Crystal  Functional  Remark  Estimated optical band gap (Tauc) [eV]
a-(Al2O3)0.858(SiO2)0.113(La2O3)0.028  ML-r2SCAN with HSE06's shift  a learned potential made the glass; this method failed a lab check  6.15